A fitted model's guesses for real and hypothetical materials (not calculations)

Ra₂Ga₂O₅ in #14, (011) slab, from the bulk band edges; ML-DFT-HSE06; ionization potential: 5.17 eV
BaYO₃ in #12, (100) slab, from the bulk band edges; ML-DFT-r2SCAN; ionization potential: 4.12 eV
Na₆ZrO₅ in #107, (112) slab, from the bulk band edges; ML-DFT-r2SCAN; ionization potential: 3.09 eV
P₄ON₆ in #119, (001) slab, from the bulk band edges; ML-DFT-HSE06; ionization potential: 8.52 eV
Rb₆PdGe₂S₈ in #2, (100) slab, from the bulk band edges; ML-r2SCAN+rVV10; ionization potential: 4.07 eV
SrSiTeO₆ in #149, (10-11) slab, from the bulk band edges; ML-DFT-HSE06; ionization potential: 8.39 eV
Cr2GeTeO8 in Cmmm, (151) surface, from the bulk band edges; ML-DFT-HSE06; ionization potential: 7.87 eV
Gd₂Ti₂O₇ in #12, (111) slab, from the bulk band edges; ML-DFT-HSE06; ionization potential: 7.21 eV